TlTbZnTe3 in #63 / ML-r2SCAN, quasi-harmonic to first order / average linear CTE at 300 K (r2SCAN) 20.6 ppm/°C
ScV3Ru4 in #229, neutral vanadium vacancy defect, V-rich / ML-r2SCAN / defect formation energy 1.79 eV
PtHf2Ir2 in #127 / ML-r2SCAN / plasma frequency 3.94 eV
Li8ThSe6 in #148, interchange of one Li atom and one Se atom, charge: 0 / ML-r2SCAN+rVV10 / formation energy of a close antisite pair 4.86 eV
Ba5(PO4)3Cl in #176 / ML-r2SCAN / mh* 7.3 m_e
1L-MoSe2 in contact with Pb(110) / ML-r2SCAN+rVV10 with HSE06 band edges (remark: this method failed a lab check) / n-type Schottky barrier height 0.45 eV
La9Bi6SbAs5 in #12 / ML-r2SCAN+rVV10 / compression modulus 59 GPa
amorphous Ga64Ge24La12 oxide / ML-r2SCAN (remark: a learned potential made the glass) / static k value 12.1
Hf2Ga3/Si(110) Schottky contact, with segregated Sn / ML-r2SCAN / interface energy per unit area 0.89 J m-2
Sr3SiO5 in I4/mcm / ML-r2SCAN / electron band mass 0.47 m_e
MoSi2-type TaNi2(001)/cubic BaZrO3(100) / ML-r2SCAN+rVV10 (remark: this method failed a lab check) / interfacial work of separation 2.01 J m-2
C26H22Bi2Br6S4 in #146 / ML-r2SCAN+rVV10 / shear modulus of elasticity 5.1 GPa
Ag3SbSe2S2 in C2, Hg on Sb's site / ML-HSE06 (remark: further charges may be stable) / (0/-) CTL above the VBM 0.44 eV
GaN with an a-Ti0.9Ba0.1O1.63N0.18 overlayer / ML-r2SCAN with hybrid band edges (remark: a learned potential made the glass; this method failed a lab check) / conduction band discontinuity ΔEc (positive if higher in Ti0.9Ba0.1O1.63N0.18) 0.66 eV
Y6Mg7Pd7Au4 (212) surface in #123 / ML-r2SCAN / workfunction 3.51 eV
Cd5OSe4 in I-4m2, interstitial O, in the growth that favours it most / ML-r2SCAN with HSE06 band edges (remark: further charges may be stable) / midgap formation energy 1.61 eV